Surrogate-model predictions

Crystal	Symmetry	System	Theory	E_B (neutral) [eV]
HfO2	Pca21	Sr at a site normally held by Hf with substitutional Nb on the Hf site as its nearest neighbour	ML-estimated HSE06	2.98